At the ML-DFT-r2SCAN level, Ta with N in solid solution (750 K) shows a ΔG_seg at grain boundaries of -1.25 eV.
At the ML-DFT-r2SCAN level, aluminum dissolved at low concentration in Ga (I4/mmm) shows an E_sol relative to the pure solute element of 0.26 eV.
At the ML-DFT-r2SCAN level, a Nb₅GeNi₂(114) slab (I4/mcm) shows a specific surface energy of 2.44 J m-2.
At the ML-DFT-r2SCAN level, Mo with In in solid solution (650 K) shows a ΔG_seg at grain boundaries of -0.92 eV.